Output of a DFT surrogate for real and hypothetical materials

Formula  Symmetry  Theory  Bulk elastic modulus [GPa]
BaPdPtGa5  Imm2  ML-DFT (r2SCAN)  76